Q: What does ML-HSE06 give for Bi2FeV3Se9 [R3m, rhombohedral]?
A: The predicted band-gap energy is 0.65 eV.

Q: What does ML-HSE06 give for ZrAlSe [P4/nmm, tetragonal]?
A: The predicted band-gap energy is 0.00 eV.

Task: estimate the ML-PBE0 result for Ta2Mg2K5O8F3 [R-3m, rhombohedral].
Answer: predicted band-gap energy 6.44 eV

Q: What does ML-G0W0 with spin-orbit coupling give for Pb7CuCr8O32 [P1]?
A: The predicted band-gap energy is 2.48 eV.